Predictions of a model fitted to DFT for real and hypothetical materials

We ran ML-r2SCAN on the (31-1) surface plane of PdCuZn4 (C2/m, No. 12) and found that its work function Φ is 4.65 eV.